Estimated by a model fitted to DFT

[ML-estimated HSE06] beta-Si3N4, vacant N site beside P replacing a N atom: energy released by the reaction P_N(+2) + v_N(+1) → P_N–v_N(+3) = 0.46 eV
[estimated HSE06] quartz-type GeO2, Na on the Ge sublattice paired with an extra Ni atom between lattice sites at nearest-neighbour distance: binding energy of the +1 complex = 3.4 eV
[ML-HSE06] α-quartz SiO2, one N atom in an interstitial position paired with substitutional B on the Si site at nearest-neighbour distance: binding energy (positive if they attract) (between neutral defects) = 3.47 eV
[ML-HSE06] rhombohedral LaAlO3, potassium substituting for lanthanum paired with a lithium atom at an interstitial site: complex binding energy with E_F at the valence band's top = 0.09 eV
[estimated HSE06] 4H-SiC, Mg_C-Cu_i pair: energy released by the reaction Mg_C(-2) + Cu_i(+1) → Mg_C–Cu_i(-1) = 1.82 eV
[estimated HSE06] β-Ga2O3 (C2/m), Be atom occupying a Ga site next to La at a Ga site: binding energy evaluated at the host's own trapped hole's level = 0.77 eV
[ML-predicted HSE06] wurtzite AlN, Li_i interstitial beside Cl at a N site: binding energy of the complex formed via Cl_N(0) + Li_i(+1) + e⁻ → Cl_N–Li_i(0) = 1.05 eV
[ML-estimated HSE06] monoclinic HfO2, N_O-Be_i complex: association energy for N_O(+2) + Be_i(+2) → N_O–Be_i(+4) = -0.81 eV
[estimated HSE06] h-BN (P63/mmc), nearest-neighbor pair of Sc at a B site and Sc replacing a B atom: binding energy associated with Sc_B(0) + Sc_B(+1) → Sc_B–Sc_B(+1) = 0.78 eV
[ML-predicted HSE06] zinc-blende GaAs, nearest-neighbour configuration of one Ge atom in place of a host Ga atom and N at an interstitial site: complex binding energy, Ge_Ga(+1) + N_i(0) → Ge_Ga–N_i(+1) = 0.17 eV
[surrogate HSE06] molybdenite (MoS2) (P63/mmc), nearest-neighbor pair of a Ta_Mo substitution and an In_Mo substitution: binding energy of the pair in charge state -3 = -0.88 eV
[ML-estimated HSE06] θ-Al2O3, complex of substitutional fluorine on the oxygen sublattice and interstitial copper: binding energy (positive if they attract) (F_O(-1) + Cu_i(-1) → F_O–Cu_i(-2)) = 1.09 eV
[ML-estimated HSE06] fluorite CeO2, Mg on Ce's site next to Ta on Ce's site: stabilization energy of the pair in Mg_Ce(+1) + Ta_Ce(+1) → Mg_Ce–Ta_Ce(+2) = 0.46 eV
[surrogate HSE06] MgO (Fm-3m), C on O's site next to N on O's site: charge-neutral pair binding energy = 1.82 eV
[ML-HSE06] zinc-blende SiGe (F-43m), Pt substituting for Ge directly beside a vacant Ge site, an ordered alloy: neutral-state association energy = 1.06 eV
[surrogate HSE06] monoclinic ZrO2, N_O-O_i pair: defect-pair binding energy for N_O(-1) + O_i(0) → N_O–O_i(-1) = 0.54 eV
[ML-estimated HSE06] diamond cubic Si (Fd-3m), nearest-neighbour pair of Pd occupying one Si site and the S-on-Si substitution: complex binding energy with E_F at the valence band's top = 0.83 eV
[surrogate HSE06] wurtzite GaN, Ag on Ga's site next to a vacancy of N: reaction energy gain for Ag_Ga(0) + v_N(+1) → Ag_Ga–v_N(+1) = 2.57 eV
[estimated HSE06] 3C-GaP, Al-on-Ga substitution and Mo occupying one Ga site side by side: binding energy (Fermi level at the valence band's top) = -0.05 eV
[ML-HSE06] anatase TiO2 (I41/amd), In on Ti's site next to Se on O's site: complex binding energy for total charge +3 = 0.65 eV
[surrogate HSE06] InGaZnO4 (P2/m), N on O's site next to P on In's site, an ordered alloy: complex binding energy with E_F at the conduction band's bottom = 1.1 eV
[ML-predicted HSE06] rutile SnO2, nearest-neighbour configuration of the La-on-Sn substitution and an extra Cu atom between lattice sites: association energy for La_Sn(0) + Cu_i(+2) → La_Sn–Cu_i(+2) = 1.06 eV
[ML-predicted HSE06] zinc-blende CdTe, nearest-neighbour pair of a single N atom replacing Te and one Cl atom in place of a host Te atom: binding energy (positive if they attract) (Cl_Te(+1) + N_Te(-1) → Cl_Te–N_Te(0)) = 0.34 eV
[estimated HSE06] C (Fd-3m), one F atom in an interstitial position and a vacant C site on neighbouring sites: binding energy (positive if they attract) (v_C(-2) + F_i(-1) → v_C–F_i(-3)) = 2.73 eV
[ML-estimated HSE06] α-SnO (P4/nmm), Cl interstitial with Zn at a site normally held by Sn as its nearest neighbour: binding energy of the -1 complex = 0.97 eV
[surrogate HSE06] wurtzite BeO, complex of Cl on the O site and a H atom at an interstitial site: binding energy associated with Cl_O(+1) + H_i(-1) → Cl_O–H_i(0) = 1.49 eV
[ML-estimated HSE06] zinc-blende ZnS, substitutional bromine on the sulfur sublattice beside substitutional silver on the zinc sublattice: Fermi-level-dependent binding energy at the valence band's top = 0.31 eV
[ML-HSE06] 2H-WSe2, Cu on the W site paired with Li substituting for W: binding energy of the complex formed via Cu_W(-1) + Li_W(-2) → Cu_W–Li_W(-3) = 0.59 eV
[estimated HSE06] HfZrO4 (Pc), C_Zr-Re_Hf pair, an ordered alloy: complex binding energy for total charge +4 = 0.56 eV
[ML-predicted HSE06] ZrSiO4 (I41/amd), Cu on Si's site next to La on Zr's site: energy lowering upon pairing, Cu_Si(-1) + La_Zr(-1) → Cu_Si–La_Zr(-2) = 0.08 eV